Approximate values: calculated results with some random noise added.

The predicted energy of the highest saddle point for an impurity jump for vacancy-mediated Ti diffusion on the Mg sublattice in rock-salt MgO (neutral charge state), using approximate HSE, is about 2.9 eV.
The table lists the approximate PBE0 trap level Et − Ev (+/0) for a Ti-on-Mg substitution in B1 MgO as 5.13 eV.
According to approximate HSE, the metastable trap depth Ec − Et (0/−) for the complex formed by interstitial H and a Zr-on-Hf substitution in monoclinic HfO2 equals 2.8 eV.
The approximate HSE functional places the migration barrier in all three dimensions for interstitial N diffusion in zinc-blende CdTe (neutral charge state, unpaired electrons: 1) (remark: The search reached its limit of time before it had tried every likely hop, so a lower path is likelier than usual) at 1.29 eV.
Q: What is the approximate r2SCAN (VASP, on a learned potential's structure, cutoff ev: 450, mesh ang: 32, semicore: True) per-defect segregation energy for the (10-12) ruthenium grain boundary containing an interstitial sulfur impurity in cavity 2? A: about -1.2 eV.
Property: valence band step from Al0.9375Ga0.0625As0.5Sb0.5 to GaAs0.5625Sb0.4375; system: the GaAsSb (43.75% Sb)–Al0.9375Ga0.0625As0.5Sb0.5 heterointerface, (001) orientation, at the in-plane lattice constant of InP; approximate HSE06+SOC value: about 0.5 eV.
Going by approximate r2SCAN with HSE06 band edges, the hole injection barrier for the β-Ga2O3(100)–V2C interface (remark: this method failed its lab check) should be 3.7 eV.
[approximate HSE] The trap depth Ec − Et (2+/0) for the complex formed by a Sn-on-Hf substitution and a Sc-on-Hf substitution in m-HfO2 is about 5.6 eV.
This section concerns the complex formed by interstitial Na and an Al-on-Si substitution in quartz (SiO2) (P3_221), whose pairing energy (positive = bound) for neutral pair from neutral constituents in approximate HSE is 6.85 eV.
We consider the complex formed by interstitial H and an As-on-Te substitution in zinc-blende CdTe (F-43m), for which the approximate HSE pairing energy (positive = bound) for neutral pair from neutral constituents is about 2.8 eV.
Approximate r2SCAN+rVV10 with HSE06 band edges electron injection barrier for 1L phosphorene contacted by Pd(100) (remark: this method failed a lab check: a barrier's change between two contacts, against spectra): about 0.7 eV.
Note that the approximate r2SCAN+rVV10 with HSE06 band edges conduction band step from MoSeS to GaSe for GaSe on MoSeS is 0.96 eV.
Going by approximate HSE, the pairing energy (positive = bound) for neutral pair from neutral constituents for the complex formed by interstitial H and a vacancy on the F sublattice in fluorite CaF2 (remark: the atom fills the vacancy) should be 4.30 eV.
